Estimates, from a fitted model

Columns: ML-estimated second-order elastic constant C12 [gigapascals]; ML-estimated Young's modulus [GPa]; ML-estimated coefficient of linear thermal expansion [×10⁻⁶ K⁻¹]; ML-estimated highest optical mode frequency [cm⁻¹]; ML-estimated formation enthalpy [eV/atom]
Ni0.12Ta0.88 intermetallic 150 216 6.9 210 -0.06
GeC 110 368 3.4 770 0.12
TiC2 140 328 8.0 990 -0.37
BaCl1.7I0.3 19 35.1 29.9 190 -2.84
YbLa2BrO4 58 107 11.4 580 -3.57
sodium strontium manganese hydride (NaSr2MnH7) 21 74 19.7 1400 -0.48
LuGe2Ir2C 140 162 8.5 630 -0.50
lead magnesium tantalum oxide (Pb3MgTa2O9) 80 154 7.2 830 -2.37
Mo0.4V0.6 intermetallic 150 170 7.8 310 -0.11
lithium tungsten fluoride (Li2WF6) 35 76 20.6 640 -2.90
Tb3Ir4Pt2 intermetallic 140 213 8.9 230 -0.85
potassium rubidium cesium chloride (KRb0.6Cs0.4Cl2) 7.7 21.4 38.5 160 -2.24
SiO1.5S0.5 7.9 65 9.2 1000 -2.57
LaCuAl intermetallic (#189) 38 79 13.6 260 -0.39
aluminum silicide (Al0.82Si0.18) 59 84 19.9 350 -0.03
iron iodide (FeI3) 10 20.1 28.2 210 -0.30